Machine-learning estimates, not calculations

a hexagonal Zr(0001)/cubic CoAl(110) junction was studied in surrogate r2SCAN+rVV10, where its work of separation per unit area equals 4.13 J/m².